Predictions of a model fitted to DFT for materials that may not exist (not simulated directly):

| Compound | Space group | System | Method | Result |
|---|---|---|---|---|
| CdCsS3Sm | Cmcm | 300 K | ML-r2SCAN | phonon thermal conductivity (κph) 1.54 W m-1 K-1 |
| NiO6PdTe | Pbca | - | ML-r²SCAN+U and HSE06 | refractive index anisotropy (Δn) 0.282 |
| barium metasilicate (BaSiO3) | P-1 | neutral V_{Si}, μ_Si at the Si-rich limit | ML-r2SCAN | formation energy without structural relaxation 15.7 eV |
| Ba2Br2Cd7F19Ti | P1 | - | ML-r²SCAN+U shifted to the HSE06 gap | photon energy at which the direct absorption coefficient reaches 1 μm⁻¹ 4.11 eV |